PbZnTeO6 in No. 150, (11-21)-oriented surface, from the bulk band edges / ML-DFT-HSE06 / ionization potential: 8.58 eV